Estimates, from a fitted model

The ML-estimated electron affinity of SnH6CI3O has a value of 3.04 electronvolts.